Estimated by a model fitted to DFT

P21/c Ba2Bi2O5(10-1) on Fdd2 Sr3As4(010)
functional: ML-r2SCAN+rVV10
work per unit area to separate the interface into two free surfaces: 0.84 J m⁻²

hexagonal Pt2Ge(11-21) on a rhombohedral indium fluoride (01-12) substrate
functional: ML-r2SCAN+rVV10
remark: this method failed a lab check: work of separation
work per unit area to separate the interface into two free surfaces: 0.79 J m⁻²